ML-r2SCAN+rVV10 predicts that C₁₃H₁₁CoNO₆ [P1̄] has a predicted energy gap of 1.5 eV.
ML-r2SCAN+rVV10 predicts that amorphous Si₀.₅₁Mg₀.₃₄In₀.₁₅Ox (remark: a learned potential made the glass) has an elastic modulus (E) of 92 GPa.
ML-r2SCAN+rVV10 gives amorphous Al74As15B11 oxide (remark: a learned potential made the glass) an elastic modulus (E) of 133 GPa.
ML-r²SCAN predicts that CaMgSiP [Cmcm] has a ρ(300 K) of 42 μΩ cm.
ML-r²SCAN predicts that one zinc and one copper atom with their lattice sites swapped in Sr₈Y₂Zn₃Cu [P4/mmm] (charge: 0) has an E_f (close antisite pair) of 0.0 eV.
ML-DD-RSH-CAM gives cobalt incorporated on the molybdenum sublattice in magnesium molybdate (MgMoO₄) [P2/c] (remark: further charges may be stable) an ε(1-/0) − Ev of 1.9 eV.
ML-r²SCAN gives YRh₂ [P6₃/mmc] a bulk elastic modulus of 165 GPa.
ML-r²SCAN gives ScTa₆As₃S₆ [C2/m] a shear modulus G of 62 GPa.